Estimated by a model fitted to DFT

compound	space group	system	theory	remark	transition level above valence band (-6/-7) [eV]
HfO2	Pca21	Ta on Hf's site next to Ti on Hf's site	ML-estimated hybrid DFT (HSE06)	shallow levels aren't counted	6.05